Estimates, from a fitted model

# ML-estimated highest optical phonon frequency [wavenumbers]; ML-estimated rigidity modulus [GPa]; ML-estimated linear thermal expansion coefficient [×10⁻⁶ K⁻¹]; ML-estimated coefficient of thermal conductivity [W m⁻¹ K⁻¹]; ML-estimated hardness [GPa]
NiO₄Pr 730 55 9 4.76 9.1
CeClSe (P4/nmm) 230 30.1 16 1.43 2.26
Si₀.₉₅₅₃Ge₀.₀₀₉₇Al₀.₀₄₁O₂H₀.₀₁₇ 1200 45.9 8 5.3 11.5
H₉K₄O₁₅Si₃Ta 2500 19.4 21 1.22 2.42
Al₄Fe₃NdO₁₂ 800 106 7.8 5.5 14.4
O₄Sr₂Zr 660 69 10 2.82 6.8
O₇Pt₂Y₂ 690 91 6.9 6.7 13.3
Rb₀.₇Cs₁.₃GeAs₂O₈ 970 27.0 15 1.71 3.81
CrOCl0.98Br0.02 620 26.3 15 9.9 5.3
LuNO₄ (I4₁/amd) 1400 36.0 14 4.38 2.68
LaSi12W4 460 126 8.0 10.0 12.1
B₂CaN 1500 72 10 19.8 12.6
Cs₃EuMo₃O₁₂ 960 16.5 14 1.55 3.72
AlO₈RbRh₄ 720 58 9 5.2 10.8
B₃H₁₂KLi₂ (P6₂22) 2400 9.1 35 3.24 1.30
Ba₂CaO₆S 950 58 13 2.66 6.2
Tb0.03Bi0.97VO4 910 36.2 9 1.85 4.21
NiAs2S6N6F18 1500 6.4 29 1.21 1.25
AgAlO₆Si₂ 1100 66 5.8 2.81 11.5
Al₂Li₂S₇Y₂ 470 28.9 13 1.41 3.29
Ba₂O₆SrW 820 40.9 10 1.56 5.9
CsFeHO₅P 2200 26.1 13 2.40 4.34
GdHoTe₃ 170 24.7 13 0.87 1.71
Sm2Fe2SiAs2O4 680 55 11 2.84 6.9
FeLi8 380 6.6 37 30.2 0.323
F₄ORbV 1000 10.4 29 1.04 1.88
Tm₀.₀₉₆Al₀.₈₉₉₈Ga₀.₀₇₈₂Y₀.₉₂₆O₃ 760 114 8 4.81 13.7
CaSn(VO4)2 940 37.6 6.6 3.74 5.8
Ba₀.₉₂Sr₀.₀₈MoO₄ (I4₁/a) 890 27.1 12 3.27 3.08
FeSCl 450 18.9 19 4.95 2.56
C₂Rb₂Rh 1900 14.4 21 2.59 2.53
DyGe₂Pt₂ 250 28.3 12 14.9 4.06